ML estimates for known or invented materials (not calculations)

- ScGa₂Al₂N₅ (201̄) (C2, monoclinic): ML-r²SCAN ionization energy 5.30 eV
- Cu(111) on top of Bi₂O₃(010): ML-r2SCAN+rVV10 (remark: this method failed a lab check) work of separation 0.73 J/m²